A fitted model's guesses for materials that may not exist (not calculations)

crystal	symmetry	functional	electron-phonon resistivity at 300 K [μΩ-cm]
Au₂Ca	Imma, orthorhombic	ML-DFT-r2SCAN	12.2
Pt2ZnGa	I4/mmm	ML-PBEsol with spin–orbit coupling	7.0